About these data: all values are estimated by a machine-learned model of the named method and are neither calculated nor measured. Some random noise has been added.

Based on ML-HSE06, the association energy (energy released on pairing, with all species neutral) for Se substituting for Sb adjacent to one S atom in place of a host Sb atom in zinc-blende GaSb is estimated at 0.4 eV.
For a system consisting of a pair of adjacent defects in C (Fd-3m) comprising substitutional H on the C site and one Mn atom in an interstitial position, the ML-HSE06 binding energy (separated minus paired, all defects neutral) is 10.6 eV.
ML-HSE06 puts the neutral-pair binding energy (positive when the pair is more stable than its separate neutral parts) for a complex of Fe occupying one Al site and an empty Al lattice site at nearest-neighbour separation in Al2O3 (R-3c) at about 0.8 eV.
Based on ML-HSE06, the neutral-pair binding energy (positive when the pair is more stable than its separate neutral parts) for Si3N4 (P63/m) containing the Sc interstitial and Sb occupying one N site as nearest neighbours is estimated at about -0.09 eV.
Entry for Al on the W sublattice in the first coordination shell of an extra Cl atom between lattice sites in bulk 2H-WSe2 (remark: all defects neutral): ML-HSE06 defect-pair binding energy = 1.2 eV.
In ML-HSE06, the association energy (energy released on pairing, with all species neutral) associated with an extra Nb atom on the monolayer and a single Ti atom replacing W on neighbouring sites in monolayer WSe2 is 1.95 eV.
Method: ML-HSE06; property: complex binding energy (sum of the two neutral formation energies minus that of the neutral pair); structure: a pair of adjacent defects in monolayer WS2 comprising the Cr adatom and one Nb atom adsorbed on the sheet; value: 3.3 eV.
Note that the ML-HSE06 defect-pair binding energy for the Zr_i defect with Ag substituting for B as its nearest neighbour in zinc-blende BAs (remark: all defects neutral) is 2.4 eV.
With ML-HSE06, the complex binding energy (sum of the two neutral formation energies minus that of the neutral pair) for one S atom in an interstitial position in the first coordination shell of substitutional Ba on the Si site in SiO2 (P3221) is 5.3 eV.
The ML-HSE06 number for the pair binding strength (energy by which the neutral pair lies below its separate neutral constituents) of the nearest-neighbour configuration of the Si_Hf substitutional defect and substitutional Te on the O site in monoclinic HfO2 is 2.9 eV.
At the ML-HSE06 level, the binding energy (neutral pair relative to its separate neutral parts, positive if bound) for a defect pair in 3C-SiC with the As-on-C substitution next to a single Pd interstitial is about 1.2 eV.
We consider P occupying one Ga site adjacent to the Mo_i defect in InGaAs2 (remark: all defects neutral), for which the ML-HSE06 pairwise binding energy is about 2.2 eV.
For a system consisting of SiO2 (P3221) containing interstitial Pt and the Sc_Si substitutional defect as nearest neighbours, the ML-HSE06 pair binding energy (energy of the isolated neutral defects minus that of the neutral pair) is 6.47 eV.
For the neutral complex binding energy of a defect pair in α-Al2O3 with Mo substituting for Al next to Be occupying one Al site, ML-HSE06 yields 2.7 eV.
For reference, the ML-HSE06 neutral-state binding energy for the first-neighbour pair formed by the F_O substitutional defect and the F-on-O substitution in quartz-type GeO2 is 0.47 eV.
The entry for the nearest-neighbour configuration of the S_Se substitutional defect and O at a site normally held by Se in ZnSe (F-43m) records the ML-HSE06 pair binding energy (neutral charge states, negative if unbound) as 0.9 eV.
Method: ML-HSE06; property: binding energy (cost of moving the two defects far apart, all species neutral); structure: P occupying one O site with one Fe atom in place of a host La atom as its nearest neighbour in rhombohedral LaAlO3; value: 3.0 eV.
For a system consisting of an empty N lattice site in the first coordination shell of one Be atom in place of a host N atom in orthorhombic Si2N2O (remark: all defects neutral), the ML-HSE06 pair binding energy is about 1.2 eV.
